Surrogate-model predictions for possibly hypothetical materials:

With ML-r2SCAN+rVV10 with HSE06 band edges, we obtain for Sb (0001) on top of baddeleyite-structured ZrO2 (111) an E_c − E_F at the interface of 1.6 eV.